Estimated by a model fitted to DFT

At the ML-estimated HSE06 level, C replacing a N atom beside As at a Si site in β-Si3N4 [P63/m] shows an association energy for As_Si(-3) + C_N(-1) → As_Si–C_N(-4) of -1.26 eV.

According to ML-HSE06, P on O's site next to interstitial K in sapphire (Al2O3) has a charge-neutral pair binding energy of 5.16 eV.

At the estimated HSE06 level, B replacing a W atom next to an extra, interstitial Be atom in bulk 2H-WS2 shows a binding energy (positive if they attract) (B_W(-2) + Be_i(+1) → B_W–Be_i(-1)) of 3.24 eV.

According to estimated HSE06, P at a Zr site next to a Sc atom occupying a Zr site in monoclinic ZrO2 [P21/c] has a binding energy (positive if they attract) (P_Zr(+1) + Sc_Zr(0) → P_Zr–Sc_Zr(+1)) of 0.53 eV.

According to ML-predicted HSE06, a chromium atom at an interstitial site beside a vacant gallium site in cubic GaSb has a neutral binding energy of 1.9 eV.

At the surrogate HSE06 level, the Al_Sc-S_O pair in bixbyite Sc2O3 shows a binding energy at E_F = mid-gap of 0.96 eV.

According to ML-estimated HSE06, the 1NN complex of an interstitial F atom with one Sn atom in place of a host Ga atom in β-Ga2O3 has a fixed-charge binding energy for Sn_Ga(+1) + F_i(0) → Sn_Ga–F_i(+1) of 0.02 eV.

According to ML-predicted HSE06, the 1NN complex of one Cu atom in place of a host Zn atom with one P atom in place of a host O atom in wurtzite ZnO has a binding energy of the complex formed via Cu_Zn(0) + P_O(+3) → Cu_Zn–P_O(+3) of 1.33 eV.

At the ML-estimated HSE06 level, a complex of Hf replacing an Y atom and a Mo atom occupying an Y site in bixbyite Y2O3 shows a fixed-charge binding energy (q = +4) of -0.52 eV.

At the ML-predicted HSE06 level, interstitial Li next to interstitial Na in quartz-type GeO2 shows a pair binding energy for a Fermi level at the host's own trapped hole's level of -0.56 eV.

According to ML-predicted HSE06, a nearest-neighbor pair of yttrium at a gallium site and lanthanum at a gallium site in zinc-blende GaAs has a pair binding energy at total charge 0 of -0.06 eV.

At the ML-predicted HSE06 level, a vanadium interstitial neighboring a Ge dopant on an In site in monoclinic InGaZnO4 (indium gallium zinc oxide) [P2/m, no. 10] (chemically ordered alloy) shows a pair binding energy (energy cost of separating the pair) for Ge_In^+1 + vanadium_i^+2 -> (Ge_In–vanadium_i)^+3 of -0.45 eV.

At the ML-HSE06 level, one C atom in place of a host P atom and Lu at a site normally held by In side by side in zinc-blende InP [F-43m] shows a fixed-charge binding energy for C_P(-1) + Lu_In(0) → C_P–Lu_In(-1) of 0.03 eV.

According to surrogate HSE06, Si at a site normally held by O and interstitial Cu side by side in α-quartz SiO2 has a binding energy (positive if they attract) (Si_O(+2) + Cu_i(+2) → Si_O–Cu_i(+4)) of -1.51 eV.

At the surrogate HSE06 level, Fe on the Hf site paired with Se on the O site in HfZrO4 [Pc] (an ordered alloy) shows a reaction energy gain for Fe_Hf(0) + Se_O(+4) → Fe_Hf–Se_O(+4) of 1.8 eV.

At the ML-estimated HSE06 level, a complex of a Zn_Mg substitution and Zr in place of one Mg atom in periclase (MgO) shows a charge-conserving binding energy for Zn_Mg(0) + Zr_Mg(+1) → Zn_Mg–Zr_Mg(+1) of 0.21 eV.

According to ML-HSE06, Be on the Ge sublattice paired with the C_Ge substitutional defect at nearest-neighbour distance in diamond-cubic Ge [Fd-3m] has a binding energy (positive if they attract) (Fermi level at mid-gap) of 0.05 eV.

According to estimated HSE06, C on La's site next to C on O's site in hexagonal La2O3 has a binding energy (positive if they attract) (C_La(+1) + C_O(+4) → C_La–C_O(+5)) of 2.81 eV.

According to estimated HSE06, the Cl_C-Sr_C complex in 4H-SiC has a defect-pair binding energy for Cl_C(0) + Sr_C(-2) → Cl_C–Sr_C(-2) of 0.97 eV.

At the ML-HSE06 level, Si replacing a Ca atom next to a Cr interstitial in fluorite CaF2 shows a Fermi-level-dependent binding energy at the conduction band's bottom of 1.9 eV.

According to ML-HSE06, a complex of Zn replacing a Si atom and a N atom at an interstitial site in diamond cubic Si has a binding energy (attraction positive) for Zn_Si(0) + N_i(+1) → Zn_Si–N_i(+1) of 1.51 eV.

At the ML-estimated HSE06 level, the Hf_B-K_B pair in BN [F-43m] shows a binding energy in the neutral charge state of 4.74 eV.

According to ML-predicted HSE06, a complex of an aluminum atom occupying a copper site and a chlorine interstitial in Cu2O [Pn-3m] has a Fermi-level-dependent binding energy at the valence band's top of -3.44 eV.

According to ML-HSE06, a nearest-neighbor pair of P on the O site and Ca substituting for Hf in m-HfO2 has a binding energy (positive if they attract) (Ca_Hf(-2) + P_O(+1) → Ca_Hf–P_O(-1)) of 1.03 eV.

According to ML-HSE06, the Ag_In-O_i pair in bixbyite In2O3 has a pair binding energy (Ag_In(0) + O_i(+2) → Ag_In–O_i(+2)) of 0.92 eV.

According to ML-estimated HSE06, Zn on Ti's site next to a vacancy of O in rutile TiO2 [P42/mnm] has a binding energy (positive if they attract) (Zn_Ti(-2) + v_O(+2) → Zn_Ti–v_O(0)) of 0.53 eV.

According to ML-estimated HSE06, one O atom in an interstitial position next to the Ag_Mo substitutional defect in 2H-MoS2 [P63/mmc] has a binding energy (positive if they attract) (Ag_Mo(-2) + O_i(0) → Ag_Mo–O_i(-2)) of 0.12 eV.

According to ML-estimated HSE06, In substituting for Zn immediately neighbouring the V_Zn defect in zinc-blende ZnSe [F-43m] has a binding energy (positive if they attract) (In_Zn(+1) + v_Zn(-2) → In_Zn–v_Zn(-1)) of 0.85 eV.

According to surrogate HSE, Sn on C's site next to interstitial vanadium (V, which isn't a vacancy) in C [Fd-3m] has a binding energy (positive if they attract) (Sn_C(0) + vanadium_i(-1) → Sn_C–vanadium_i(-1)) of 1.87 eV.

According to estimated HSE06, Zr at a Si site paired with a V_Si vacancy in Si2N2O [Cmc21] has a binding energy of the neutral pair of 1.66 eV.

At the surrogate HSE06 level, a Be_i interstitial beside a W atom occupying a Ga site in wurtzite GaN [P63mc] shows a binding energy associated with W_Ga(+1) + Be_i(+2) → W_Ga–Be_i(+3) of -0.73 eV.

According to estimated HSE06, a complex of a tellurium atom occupying an arsenic site and a Cl_i interstitial in zinc-blende AlAs has a binding energy (positive if they attract) (between neutral defects) of 1.61 eV.